ML-HSE predicts that trigonal TaZnSbO6 in P312, #149 has an estimated band gap of 4.30 eV.
ML-G0W0 with spin-orbit coupling gives Hg2HfCrO6 in Cm an estimated band gap of 2.06 eV.
ML-HSE gives orthorhombic MgCuF4 in Pmc2_1, #26 an estimated band gap of 4.87 eV.
ML-HSE gives monoclinic Ga2NiCl8 in C2/c, #15 an estimated band gap of 4.40 eV.
ML-HSE gives monoclinic C8H16 in P2_1/c, #14 an estimated band gap of 7.83 eV.
ML-DD-r²SCANH with spin-orbit coupling gives trigonal CaAlO in P-3, #147 an estimated band gap of 0.44 eV.
ML-HSE gives triclinic TiCsPS5 in P-1, #2 an estimated band gap of 2.22 eV.
ML-HSE gives tetragonal Zn5AuCu4 in P4/mmm, #123 an estimated band gap of 0.00 eV.
ML-HSE predicts that Hf5Ti2GaCu2 in P-3m1 has an estimated band gap of 0.00 eV.
ML-HSE gives triclinic HgSO4·H2O in P-1, #2 an estimated band gap of 3.95 eV.
ML-HSE predicts that tetragonal PbGe2I6 in I4_1/a, #88 has an estimated band gap of 2.76 eV.
ML-HSE predicts that monoclinic LiSeH·H2O in C2/m, #12 has an estimated band gap of 4.63 eV.
ML-HSE predicts that tetragonal CdHoLiPN in I4_1/a, #88 (remark: 4f levels left out) has an estimated band gap of 1.76 eV.
ML-HSE gives orthorhombic Cu2Ba3O5 in Immm, #71 an estimated band gap of 2.32 eV.
ML-HSE gives rhombohedral HfIn7O12 in R-3, #148 an estimated band gap of 0.00 eV.
ML-HSE predicts that trigonal Fe3InI12 in P-3, #147 has an estimated band gap of 1.79 eV.